At the ML-r2SCAN+rVV10 with HSE06 band edges level, a rhombohedral strontium nitride bromide (0001)/tetragonal BaAl$_{2}$Te$_{4}$ (100) stack shows a valence offset (film less substrate) of 0.14 eV.

According to ML-r2SCAN+rVV10 with HSE06 band edges, a monoclinic zinc metasilicate (100)/orthorhombic ScAlN$_{2}$ (110) [wurtzite (10-10)] stack, fit 2 has a valence offset (film less substrate) of -2.27 eV.

According to ML-r2SCAN+rVV10 with HSE06 band edges, the I222 Ag2BaSnSe4(100)/P-3m1 HfS2(0001) interface, lattice match 2 has a valence offset (film less substrate) of 1.62 eV.

At the ML-r2SCAN+rVV10 with HSE06 band edges level, a hexagonal molybdenum diselenide (0001)/double perovskite tricalcium tungstate (10$\bar{1}$) stack shows a valence offset (film less substrate) of 2.00 eV.

According to ML-r2SCAN+rVV10 with HSE06 band edges, a cubic iron monosilicide (100)/hexagonal molybdenum diselenide (0001) stack has a valence offset (film less substrate) of 0.14 eV.

At the ML-r2SCAN+rVV10 with HSE06 band edges level, a rhombohedral antimony telluride (0001)/rhombohedral Bi$_{2}$Te$_{2}$S (0001) stack shows a valence offset (film less substrate) of 0.57 eV.

At the ML-r2SCAN+rVV10 with HSE06 band edges level, a cubic gallium phosphide (110)/hexagonal cadmium sulfide (11$\bar{2}$0) stack shows a valence offset (film less substrate) of 1.00 eV.

According to ML-r2SCAN+rVV10 with HSE06 band edges, a rhombohedral gallium fluoride (10$\bar{1}$4)/tetragonal AgLaOS (102) stack has a valence offset (film less substrate) of -5.22 eV.

According to ML-r2SCAN+rVV10 with HSE06 band edges, a tetragonal lanthanum oxyfluoride (100)/hexagonal tungsten diselenide (0001) stack has a valence offset (film less substrate) of -0.93 eV.

According to ML-r2SCAN+rVV10 with HSE06 band edges, R3m InSe(0001) on P63/mmc AgCoO2(0001) has a valence offset (film less substrate) of 0.00 eV.

At the ML-r2SCAN+rVV10 with HSE06 band edges level, a cubic silicon (111)/indium monoselenide (0001) (P6$_{3}$/mmc) stack shows a valence offset (film less substrate) of 0.00 eV.

According to ML-r2SCAN+rVV10 with HSE06 band edges, a hexagonal InGaO$_{3}$ (10$\bar{1}$2)/cubic zinc sulfide (100) stack, fit 2 has a valence offset (film less substrate) of -1.87 eV.

At the ML-r2SCAN+rVV10 with HSE06 band edges level, an indium monoselenide (0001) (P6$_{3}$/mmc)/hexagonal cadmium selenide (10$\bar{1}$0) stack shows a valence offset (film less substrate) of 0.28 eV.

At the ML-r2SCAN+rVV10 with HSE06 band edges level, Fd-3m C(100) on Immm Sr2PdO3(101) shows a valence offset (film less substrate) of -0.92 eV.

At the ML-r2SCAN+rVV10 with HSE06 band edges level, Fm-3m RbF(100) on R-3m GeSb2Te4(0001) shows a valence offset (film less substrate) of -3.03 eV.

At the ML-r2SCAN+rVV10 with HSE06 band edges level, a tetragonal zinc thiogallate (100)/skutterudite FeAs$_{3}$ (100) stack shows a valence offset (film less substrate) of -1.42 eV.

According to ML-r2SCAN+rVV10 with HSE06 band edges, a perovskite SrBiO$_{3}$ (10$\bar{1}$)/hexagonal BaAgSb (10$\bar{1}$0) stack has a valence offset (film less substrate) of -1.39 eV.

At the ML-r2SCAN+rVV10 with HSE06 band edges level, a cubic germanium telluride (100)/rhombohedral cesium oxide (10$\bar{1}$4) stack, fit 3 shows a valence offset (film less substrate) of 0.74 eV.

At the ML-r2SCAN+rVV10 with HSE06 band edges level, P63/mmc WSe2(0001) on P63mc AlN(10-10) shows a valence offset (film less substrate) of 1.46 eV.

According to ML-r2SCAN+rVV10 with HSE06 band edges, R3m Sb2TeSe2(0001) on Fd-3m C(111) has a valence offset (film less substrate) of 1.22 eV.

At the ML-r2SCAN+rVV10 with HSE06 band edges level, an orthorhombic TiP$_{2}$S$_{6}$ (100)/cubic silicon (110) stack shows a valence offset (film less substrate) of -1.16 eV.

At the ML-r2SCAN+rVV10 with HSE06 band edges level, a cubic lead sulfide (110)/monoclinic arsenic triselenide (010) stack shows a valence offset (film less substrate) of 1.08 eV.

At the ML-r2SCAN+rVV10 with HSE06 band edges level, a tetragonal thorium oxysulfide (001)/cubic chromium nitride (100) stack shows a valence offset (film less substrate) of -1.23 eV.

According to ML-r2SCAN+rVV10 with HSE06 band edges, a cubic potassium chloride (100)/cubic beryllium selenide (110) stack, fit 2 has a valence offset (film less substrate) of -1.65 eV.

At the ML-r2SCAN+rVV10 with HSE06 band edges level, a cubic lithium sulfide (110)/orthorhombic dicalcium silicide (100) stack shows a valence offset (film less substrate) of -3.07 eV.

At the ML-r2SCAN+rVV10 with HSE06 band edges level, an orthorhombic palladium disulfide (001)/hexagonal indium nitride (11$\bar{2}$0) stack shows a valence offset (film less substrate) of 0.76 eV.

According to ML-r2SCAN+rVV10 with HSE06 band edges, a cubic lead sulfide (100)/orthorhombic tetraindium triselenide (010) stack has a valence offset (film less substrate) of -0.04 eV.

According to ML-r2SCAN+rVV10 with HSE06 band edges, R3m MoS2(0001) on F-43m InP(111)B, fit 2 has a valence offset (film less substrate) of -0.58 eV.

At the ML-r2SCAN+rVV10 with HSE06 band edges level, R-3m KTbS2(10-14) on P3121 GeO2(10-10) (remark: 4f levels left out) shows a valence offset (film less substrate) of 2.44 eV.

According to ML-r2SCAN+rVV10 with HSE06 band edges, an indium monoselenide (0001) (P6$_{3}$/mmc)/rhombohedral KDyS$_{2}$ (10$\bar{1}$4) stack (remark: 4f levels left out) has a valence offset (film less substrate) of -0.20 eV.

According to ML-r2SCAN+rVV10 with HSE06 band edges, an orthorhombic RbO (011)/cubic calcium telluride (100) stack has a valence offset (film less substrate) of 1.11 eV.

At the ML-r2SCAN+rVV10 with HSE06 band edges level, I4/mmm Ba2ZrS4(001) on I-42d CaGeN2(100) shows a valence offset (film less substrate) of -0.42 eV.